All results below come from a machine-learned surrogate that estimates what the named method would give; none is a calculation or measurement. Some random noise has been added.

The table lists the ML-predicted HSE06 neutral-interstitial binding energy for the defect in Si (Fd-3m) made by adding Ti at an interstitial site to the vacancy-centred Te3V cluster as 1.2 eV.
Here the segregation energy (dopant energy at the best interface site minus that inside the semiconductor) for a single Ge atom replacing Si located at the Si(110)/Os boundary (remark: an idealized interface) is given by ML-predicted r2SCAN as -0.07 eV.
This section concerns Ru at an interstitial site at an interface site in the MoSi2 (MoSi2 type)/Ge(110) stack (remark: an idealized interface), whose best-site segregation energy (interface minus semiconductor interior) in ML-predicted r2SCAN is about -2.35 eV.
Property: segregation energy per dopant atom; system: the amorphous HfO2/Si3Ge(001) heterointerface hosting the Sb_Si substitutional defect (remark: an idealized interface; a learned potential made the glass); ML-predicted r2SCAN value: about -0.37 eV.
The ML-predicted r2SCAN interfacial segregation energy for an interface between amorphous Al2O3 and Si(001) containing Te occupying one Si site (remark: an idealized interface; a learned potential made the glass) is -2.6 eV.
The ML-predicted HSE06 pair binding energy for As occupying one S site and Au substituting for Zn in adjacent positions in the ZnS lattice (remark: all defects neutral) is 1.08 eV.
The defect-pair binding energy (all species neutral, positive for attraction) that ML-predicted HSE06 assigns to a defect pair in rutile SnO2 with one Pt atom in an interstitial position next to one Ni atom in an interstitial position is 1.07 eV.
